Machine-learning estimates, not calculations

formula, theory, remark, work of separation (WoS) [J m⁻²]
tetragonal VNi3(101) deposited on cubic GaP(110), ML-estimated r2SCAN+rVV10, this method failed a lab check: work of separation, 3.38